{"compound": "(201̄)-oriented ZrTa₂Te₆ surface", "space_group": "C2/m", "method": "ML-r2SCAN+rVV10", "work function [eV]": 4.79}
{"compound": "(012)-oriented ZnNbTe₂ surface", "space_group": "P2₁/m", "method": "ML-DFT-r2SCAN", "work function [eV]": 4.44}
{"compound": "monolayer phosphorene in contact with RuAl(110)", "method": "ML-r2SCAN+rVV10", "unrelaxed work of separation [J/m²]": 3.83}
{"compound": "(001)-oriented Ca₃Cu₂O₄I₂ surface", "space_group": "I4/mmm", "system": "from the bulk band edges", "method": "ML-DFT-HSE06", "ionization potential [eV]": 6.45}
{"compound": "CdAs₂(100)/Ge(100) interface", "method": "ML-r2SCAN+rVV10 with HSE06 band edges", "valence offset (film less substrate) [eV]": -0.74}
{"compound": "C2/m BaBiO3(001) on 6H SiC(0001)B", "method": "ML-r2SCAN+rVV10", "remark": "this method failed a lab check", "work of separation [J/m²]": 3.07}
{"compound": "(100)-oriented RbZn₂VMoS₈ surface", "space_group": "P1̄", "method": "ML-RPBE", "adsorption energy of S by RPBE [eV]": 0.62}
{"compound": "LiCa₃Si₂N₅", "space_group": "I4/m", "method": "ML-DFT-r2SCAN", "mean electron mass [electron masses]": 1.03}
{"compound": "Ba-Sn-P-O glass (cation ratio Ba:Sn:P = 48:34:18)", "method": "ML-r2SCAN+rVV10", "remark": "a learned potential made the glass", "Young's modulus [GPa]": 49.1}
{"compound": "NbMn2Pt9", "space_group": "P4/mmm", "system": "(112) surface", "method": "an ML model of the study of adsorption in HSE06+D4 (starting from r2SCAN+rVV10's structures)", "adsorption energy of S by HSE06+D4 [eV]": -2.13}
{"compound": "ZrFe6Al6", "space_group": "Immm", "system": "(121) surface", "method": "ML-DFT-r2SCAN", "work function [eV]": 4.30}
{"compound": "(001)-oriented Ir₂MoGa surface", "space_group": "I4/mmm", "method": "ML-DFT-r2SCAN", "work function [eV]": 4.58}